Estimated by a model fitted to DFT

Compound, Functional, Remark, Result
cubic ZnS(111)B/Mg2Ge(111) interface, ML-estimated r²SCAN+rVV10, -, interface separation energy 1.29 J m⁻²
Mo2N(101)/BaCu2O2(100) interface, ML-estimated r²SCAN+rVV10, this method failed a lab check: work of separation, interface separation energy 2.55 J m⁻²
Ni(111) on top of CaTiO3(001), ML-estimated r²SCAN+rVV10, this method failed a lab check: a work of adhesion's change between two substrates, work of interfacial separation per unit area 1.28 J m⁻²
I4/mmm NbPd3(101) on Pbcn Mo2C(010), ML-estimated r²SCAN+rVV10, -, interface separation energy 5.6 J m⁻²
ThP(100)/Ba3MgNb2O9(10-12) interface, ML-estimated r²SCAN+rVV10, this method failed a lab check: work of separation, interface separation energy 1.27 J m⁻²
AlP(110)/YScO3(100) interface, ML-estimated r²SCAN+rVV10, -, interface separation energy 1.99 J m⁻²
MnPt(101)/YB2(11-20) interface, ML-estimated r²SCAN+rVV10, -, interface separation energy 3.03 J m⁻²
Sn(100)/Ni(110) interface, ML-estimated r²SCAN+rVV10, -, interface separation energy 3.22 J m⁻²
Re(0001) on top of BaF2(111), ML-estimated r²SCAN+rVV10, this method failed a lab check: a work of adhesion's change between two substrates, work of interfacial separation per unit area 0.67 J m⁻²
HgF2(110)/GaF3(10-14) interface, ML-estimated r²SCAN+rVV10, -, interface separation energy 0.91 J m⁻²
Pd5B2(100)/Nb(100) interface, ML-estimated r²SCAN+rVV10, -, interface separation energy 4.14 J m⁻²
ZrMo2(110)/NdAlO3(10-14) interface, ML-estimated r²SCAN+rVV10, this method failed a lab check: work of separation, interface separation energy 2.56 J m⁻²